Machine-learning estimates, not calculations

Compound, Functional, Remark, Result
Li₂SiO₃ (100) covered by Pd (111), ML-estimated r2SCAN+rVV10, this method failed a lab check: a work of adhesion's change between two substrates, work of interfacial separation per unit area 0.6 J/m2
Pnma PdGe (111) deposited on Fm3̄m Ac (111), ML-estimated r2SCAN+rVV10, -, interface separation energy 2.7 J/m2
Pm3̄m FeCo (110) deposited on R3̄m KYS₂ (0001), ML-estimated r2SCAN+rVV10, this method failed a lab check: work of separation, interface separation energy 0.4 J/m2
Pnma TiSi (001) deposited on Fddd TiGe₂ (111), ML-estimated r2SCAN+rVV10, -, interface separation energy 2.2 J/m2
Fm3̄m Pt (100) deposited on F4̄3m AlP (110), ML-estimated r2SCAN+rVV10, this method failed a lab check: work of separation, interface separation energy 4 J/m2
Pm3̄m VTc (110) deposited on Fdd2 Y₃Ge₅ (001), ML-estimated r2SCAN+rVV10, -, interface separation energy 3.3 J/m2
P6₃/mmc Tm (101̄1) deposited on P6₃/mmc Re (101̄0), ML-estimated r2SCAN+rVV10, -, interface separation energy 3.9 J/m2
P6₃/mmc Zr₃Al₃C₅ (0001) deposited on I4̄2m Zr₃GeO₈ (101), ML-estimated r2SCAN+rVV10, this method failed a lab check: work of separation, interface separation energy 2.6 J/m2